Estimates, from a fitted model

For each compound: ML-estimated band gap energy [eV]; ML-estimated thermal conductivity [W m⁻¹ K⁻¹]; ML-estimated nanoindentation hardness [HV]; ML-estimated Debye θ [K]
Si₂P, 1.18 33 833 500
SrCdSSe, 2.55 1.4 174 238
RuAsSe₀.₂Te₀.₈, 0.75 6.6 782 383
Sr₄SCl₆, 5.50 1.2 104 249
Sr₃Ta₂MnO₉, 2.97 2.1 817 412
Y₄Ti(SO)₄ (C2/m, #12), 0.95 2.0 566 383
Cs₂P₃PtBr₂₁, 2.06 0.57 78 116
Nb₂Tl₃.₉₅Na₀.₀₅S₁₁, 1.76 0.8 115 164
HS, 3.57 2.7 65 220
CsEu₀.₉₅Ba₀.₀₅SiS₄, 1.88 1.2 216 193
Ba3Tb2O5Cl1.94Br0.06, 4.81 1.7 336 286
BaHg₂O₂I₂, 2.84 0.62 124 128
SCN, 3.67 4.5 121 208
EuAg2TeS4, 1.13 0.59 175 191
Ba₂ScAsO₆, 4.29 5.1 1052 531
Ge₀.₄Sn₀.₆Bi₆Te₁₀, 0.21 0.8 77 152
Co₀.₉₈Cu₀.₀₂Cr₂O₄, 2.76 9 1215 573
Pr0.59Ho1.41O3, 4.83 2.9 829 383
Mg₂InSbSe₅, 1.71 1.0 179 221
K3NaSn3Se7.25O0.75, 2.22 0.60 120 159
CaTa₂Cr₂O₈, 2.03 2.0 1087 467
Co₂Ir₃O₈, 1.03 12 1074 379
Cs2NaInBr6, 3.53 0.57 83 147
Li0.1Zn0.9Ge1.2Ga0.8N3, 3.15 14 1533 594